Rough figures, taken from calculations and perturbed at random

approximate r2SCAN gives Pt migration by the interstitial mechanism in C in Fd-3m (diamond-cubic, charge 0) a 3D migration energy barrier E_m of 4.67 eV.
approximate HSE06 predicts that O on C's site next to P on Si's site in 4H-SiC in P63mc has an association energy (E_F at the VBM, energy released on pairing) of -1.95 eV.
approximate HSE06 gives Na on Mg's site next to a vacancy of Mg in MgO in Fm-3m an association energy ((Na_{Mg}-V_{Mg})^{2-} from Na_{Mg}^{-} + V_{Mg}^{-}, energy released on pairing) of -0.08 eV.
approximate r2SCAN gives zinc diffusing interstitially in bulk 2H-Se2W in #194 (q = +2) a migration energy barrier E_m parallel to the (0 0 1) plane of 0.66 eV.
approximate HSE06 predicts that C on Al's site next to Zr on Al's site in α-Al2O3 in R-3c (remark: C_Al–Zr_Al(0) has rearranged away from the named sites) has an association energy ((C_{Al}-Zr_{Al})^{0} from C_{Al}^{-} + Zr_{Al}^{+}, energy released on pairing) of 2.08 eV.
approximate HSE06 predicts that the hydrogen–lithium complex (H_{i}–Li_{Ga}) in β-Ga2O3 has an acceptor ionization energy (0/-) of 1.31 eV.
approximate HSE06 gives Sc on Hf's site next to Ta on Hf's site in HfZrO4 in Pc (an ordered alloy) (remark: some electrons of Sc_Hf–Ta_Hf(-4) may be the host's own) a charge-state transition level (-/4-) referenced to the VBM of 5 eV.
approximate HSE06 gives the gallium–gallium complex (Ga_{As}–Ga_{As}) in AsGa a charge-state transition level (+/0) referenced to the VBM of 0.18 eV.
approximate HSE06 gives Ca on La's site next to Si on Al's site in rhombohedral LaAlO3 in R-3c an association energy (E_F at the CBM, energy released on pairing) of -0.06 eV.
approximate r2SCAN predicts that calcium diffusing interstitially in ordered zinc-blende Si0.5Ge0.5 in #216 (q = +2) has a 3D migration energy barrier E_m of 1.16 eV.
approximate HSE06 predicts that Sn on Ge's site next to interstitial H in diamond-cubic Ge in Fd-3m has an association energy ((Sn_{Ge}-H_{i})^{-} from Sn_{Ge}^{0} + H_{i}^{-}, energy released on pairing) of 0.12 eV.
approximate HSE06 gives the indium–iron complex (In_{Ga}–Fe_{Ga}) in GaN a charge-state transition level (+/0) referenced to the VBM of 0.49 eV.
approximate r2SCAN gives arsenic diffusing interstitially in bulk 2H-S2W in #194 (q = -1) (remark: In r2SCAN a form with the displaced host atom further from the guest, or the host further rearranged, lies up to 0.3 eV below the lowest compact form) a migration energy barrier E_m parallel to the (0 0 1) plane of 0.93 eV.
approximate HSE06 predicts that tantalum incorporated on the hafnium sublattice in m-HfO2 has an acceptor ionization energy (0/-) of 4.98 eV.
approximate HSE06 gives a silicon–nitrogen divacancy (V_{Si}–V_{N}) in sinoite (N2OSi2) (remark: v_N–v_Si(-2) can rearrange into a lower defect; v_N–v_Si(-3) can rearrange into a lower defect; v_N–v_Si(-3) may not be converged; v_N–v_Si can rearrange into a lower defect) a charge-state transition level (2-/3-) referenced to the VBM of 3.19 eV.
approximate HSE06 predicts that Al on Zn's site next to N on Te's site in ZnTe in F-43m (remark: at or just beyond a band edge in HSE06) has a charge-state transition level (0/-) under the CBM of 0.59 eV.